Machine-learning estimates, not calculations

Q: What does estimated r2SCAN give for the 0 state of Hf in interstitial configuration in ZrO2 in P21/c (monoclinic)?
A: The migration barrier is 2.45 eV.

Task: estimate the estimated r2SCAN result for Sr substituting C and migrating via a C vacancy in charge state +2 in SiC in F-43m (3C).
Answer: activation energy for migration 5.22 eV